Surrogate-model predictions

{"formula": "P63/mmc Mg(0001) on P-3m1 CaMg2N2(0001)", "xc": "estimated r²SCAN+rVV10", "remark": "this method failed a lab check: work of separation", "work of separation [J/m²]": 0.8}
{"formula": "Pm3̄m NbIr₃(110) on an Im3̄m Na(100) substrate", "xc": "estimated r²SCAN+rVV10", "work of separation [J/m²]": 2.1}
{"formula": "P63/mmc RhTe(10-10) on Pnma LaInO3(001)", "xc": "estimated r²SCAN+rVV10", "remark": "this method failed a lab check: work of separation", "work of separation [J/m²]": 0.7}
{"formula": "F4̄3m YNiSb(110) on a R3̄m KLaO₂(0001) substrate", "xc": "estimated r²SCAN+rVV10", "work of separation [J/m²]": 0.5}
{"formula": "Pm3̄m SmRh(110) on a Fm3̄m PtIn₂(111) substrate", "xc": "estimated r²SCAN+rVV10", "work of separation [J/m²]": 2}
{"formula": "Nb(110) on TiC(110) (rock salt structure)", "xc": "estimated r²SCAN+rVV10", "remark": "this method has passed no lab check, and failed one on pairs that react", "work of separation [J/m²]": 5}
{"formula": "Cmcm ZrGe2(010) on R-3m RbNdS2(10-11)", "xc": "estimated r²SCAN+rVV10", "remark": "this method failed a lab check: work of separation", "work of separation [J/m²]": 0.7}
{"formula": "P6̄m2 MoP(0001) on a P6₃/mmc Re(101̄0) substrate", "xc": "estimated r²SCAN+rVV10", "work of separation [J/m²]": 5.7}
{"formula": "Pm3̄m HfRu(100) on a P6₃/mmc WSe₂(0001) substrate", "xc": "estimated r²SCAN+rVV10", "remark": "this method failed a lab check: work of separation", "work of separation [J/m²]": 1.5}
{"formula": "Cmcm YSi(010) on a P6₂22 NbGe₂(0001) substrate", "xc": "estimated r²SCAN+rVV10", "work of separation [J/m²]": 2.5}
{"formula": "Pnnm PtGe2(101) on Pa-3 RuTe2(110)", "xc": "estimated r²SCAN+rVV10", "remark": "this method failed a lab check: work of separation", "work of separation [J/m²]": 1.4}
{"formula": "Cmcm CaAg(001) on P63/mmc K3As(0001)", "xc": "estimated r²SCAN+rVV10", "remark": "this method failed a lab check: work of separation", "work of separation [J/m²]": 0.6}
{"formula": "Cmcm NaAlF₄(010) on an I4₁/a BaMoO₄(101) substrate", "xc": "estimated r²SCAN+rVV10", "work of separation [J/m²]": 0.6}
{"formula": "I4/mcm Mo₅Si₃(100) on a Cmcm CrB(021) substrate", "xc": "estimated r²SCAN+rVV10", "work of separation [J/m²]": 5.9}
{"formula": "Cmcm Zr₃AlN(010) on a Fm3̄m TaN(100) substrate", "xc": "estimated r²SCAN+rVV10", "work of separation [J/m²]": 3.3}
{"formula": "I4̄2d SiO₂(100) on an Ia3̄ Lu₂O₃(110) substrate", "xc": "estimated r²SCAN+rVV10", "work of separation [J/m²]": 2.4}